According to ML-r2SCAN+rVV10, bilayer ZrRuTe4 (remark: this method failed a lab check) has a work of separation W_sep of 0.362 J/m2.

At the ML-DFT-r2SCAN level, tetragonal MgRh2Ga4 (P4_2/mnm) shows a plasma frequency of 4.49 eV.

At the ML-r2SCAN+rVV10 level, a-Se0.77Ge0.21As0.02 (remark: a learned potential made the glass) shows a density ρ of 4.15 g/cm3.

According to ML-r2SCAN+rVV10 with HSE06 band edges, Th on S's site in Ba2SeS (R-3m) (remark: further charges may be stable) has an ε(0/−1) − Ev of 2.73 eV.

At the ML-r2SCAN+rVV10 with HSE06 band edges level, Nb on the Ag site (Nb_Ag) in monoclinic Li3Nb2Ag3Se8 (C2) (remark: further charges may be stable) shows an ε(0/−1) − Ev of 2.11 eV.

According to ML-r2SCAN with HSE06's shift, a-Zr0.69Ba0.22Si0.09O1.78 (remark: a learned potential made the glass; this method failed a lab check) has an estimated Tauc gap energy ET of 5.30 eV.

According to ML-r2SCAN0, tetragonal Ca2GeO4 (I4/mmm) (remark: without LO-TO splitting) has a maximum zone-center phonon frequency (no LO-TO splitting) of 759 cm⁻¹.

According to ML-DFT-r2SCAN, rhombohedral HfZr2Sn9 (11-23) (R-3m) has a γ_surf of 0.58 J/m2.